Machine-learning estimates, not calculations

surrogate r2SCAN+rVV10 run on Pt2Ge3(100) (Pnma) on a RbHoS2(11-20) (R-3m) substrate (remark: this method failed a lab check: work of separation) finished: ideal work of separation (W_sep) = 1.22 J m-2
surrogate r2SCAN+rVV10 run on NbB(010) (Cmcm) on a K2Te(110) (Fm-3m) substrate (remark: this method failed a lab check: work of separation) finished: ideal work of separation (W_sep) = 0.96 J m-2
surrogate r2SCAN+rVV10 run on BP(111)B (F-43m) on a CuScO2(10-10) (P6_3/mmc) substrate finished: ideal work of separation (W_sep) = 1.15 J m-2
surrogate r2SCAN+rVV10 run on TiAl(001) (P4/mmm) on a BaTiO3(100) (P4mm) substrate (remark: this method failed a lab check: work of separation) finished: ideal work of separation (W_sep) = 4.09 J m-2
surrogate r2SCAN+rVV10 run on ScSb(100) (Fm-3m) on a Fe(111) (Im-3m) substrate finished: ideal work of separation (W_sep) = 2.23 J m-2
surrogate r2SCAN+rVV10 run on Pm-3m Sc3InN(110) on F-43m GaN(110) (remark: this method failed a lab check: work of separation) finished: ideal work of separation (W_sep) = 2.69 J m-2
surrogate r2SCAN+rVV10 run on Cr3C(001) (Pnma) on a NdS(100) (Fm-3m) substrate finished: ideal work of separation (W_sep) = 2.55 J m-2
surrogate r2SCAN+rVV10 run on ThP(100) (Fm-3m) on a LiF(100) (Fm-3m) substrate (remark: this method failed a lab check: work of separation) finished: ideal work of separation (W_sep) = 0.59 J m-2
surrogate r2SCAN+rVV10 run on Ta2C(01-11) (P-3m1) on a ScAl3(100) (Pm-3m) substrate finished: ideal work of separation (W_sep) = 3.41 J m-2
surrogate r2SCAN+rVV10 run on Ir(110) (Fm-3m) on a CuScO2(11-22) (P6_3/mmc) substrate (remark: this method failed a lab check: work of separation) finished: ideal work of separation (W_sep) = 2.64 J m-2
surrogate r2SCAN+rVV10 run on Y3Ge5(011) (Fdd2) on an Ir2P(110) (Fm-3m) substrate finished: ideal work of separation (W_sep) = 2.91 J m-2
surrogate r2SCAN+rVV10 run on P63/mmc C(0001) on Pnma SrCaGe(001) (remark: this method failed a lab check: work of separation) finished: ideal work of separation (W_sep) = 0.56 J m-2
surrogate r2SCAN+rVV10 run on AgGaTe2(101) (I-42d) on a CuRhO2(10-14) (R-3m) substrate finished: ideal work of separation (W_sep) = 1.16 J m-2
surrogate r2SCAN+rVV10 run on BaMoO3(110) (Pm-3m) on a FeAs2(010) (Pnnm) substrate (remark: this method failed a lab check: work of separation) finished: ideal work of separation (W_sep) = 0.96 J m-2
surrogate r2SCAN+rVV10 run on Ho(0001) (P6_3/mmc) on a SrMg2N2(0001) (P-3m1) substrate (remark: this method failed a lab check: work of separation) finished: ideal work of separation (W_sep) = 1.9 J m-2
surrogate r2SCAN+rVV10 run on Ti2N(110) (P4_2/mnm) on a PdHg(110) (P4/mmm) substrate finished: ideal work of separation (W_sep) = 3.24 J m-2